Values estimated by a neural network for real and hypothetical materials:

[ML-r2SCAN] orthorhombic Pd14MnSc7Ba [No. 74]: C33 = 153 GPa
[ML-r2SCAN] monoclinic Sr2BaGeO6 [No. 14]: C33 = 142 GPa